| Compound | Functional | Remark | Work of separation [J/m2] |
|---|---|---|---|
| Hf(0001)/olivine-type Mg<sub>2</sub>SiO<sub>4</sub>(100) interface | ML-r2SCAN+rVV10 | this method failed a lab check | 1.41 |
| Ir(111)/C40-type TaSi<sub>2</sub>(11−21) interface | ML-r2SCAN+rVV10 | this method failed a lab check | 4.99 |